Machine-learning estimates, not calculations

| crystal | method | remark | work of separation [J/m²] |
|---|---|---|---|
| tetragonal RbAlF4(100) covered by cubic Mo3Ge(111) | surrogate r2SCAN+rVV10 | this method failed a lab check: work of separation | 0.72 |
| cubic CeO2(111) covered by marcasite-type NiSb2(101) | surrogate r2SCAN+rVV10 | this method failed a lab check: work of separation | 0.7 |
| orthorhombic Mo2C(101) covered by AlB2-type YSi2(11-20) | surrogate r2SCAN+rVV10 | - | 3.42 |
| hexagonal NbAu2(10-10) covered by hexagonal ScTe(10-11) | surrogate r2SCAN+rVV10 | - | 2.65 |
| Im-3m Nb(100) on I4/mmm ZrAl3(001) | surrogate r2SCAN+rVV10 | - | 3.83 |
| tetragonal ZrSiSe(001) covered by fcc Co(111) | surrogate r2SCAN+rVV10 | - | 1.44 |
| Pm-3m ErMg(110) on P63/mmc Cr2AlC(0001) | surrogate r2SCAN+rVV10 | - | 3.45 |
| hexagonal WS2(0001) covered by tetragonal CaO2(001) | surrogate r2SCAN+rVV10 | - | 0.36 |
| cubic LaMg2(100) covered by hexagonal Nb5N6(0001) | surrogate r2SCAN+rVV10 | - | 2.79 |
| rhombohedral RbTmO2(10-11) covered by CsCl-type YbPd(111) | surrogate r2SCAN+rVV10 | this method failed a lab check: work of separation | 1.1 |
| cubic ZnAl2O4(100) covered by cubic PrN(100) | surrogate r2SCAN+rVV10 | - | 1.97 |
| tetragonal ZnF2(100) covered by trigonal HfS2(0001) | surrogate r2SCAN+rVV10 | - | 0.24 |
| tetragonal InGaAs2(001) [zincblende (100)] covered by tetragonal AlInAs2(001) [zincblende (100)] | surrogate r2SCAN+rVV10 | - | 1.13 |
| ε-GaSe(0001) covered by hexagonal YB2(10-11) | surrogate r2SCAN+rVV10 | this method failed a lab check: work of separation | 0.68 |
| Pm-3m Ti3AlC(100) on Pm-3m LaMg(100) | surrogate r2SCAN+rVV10 | - | 2.21 |
| orthorhombic PtGe2(101) covered by tetragonal Sn(110) | surrogate r2SCAN+rVV10 | - | 1.64 |